Estimated by a model fitted to DFT

monoclinic HfO2, F occupying one O site adjacent to one Be atom in an interstitial position
functional: surrogate HSE06
binding energy when E_F lies at the host's own trapped hole's level: -0.45 eV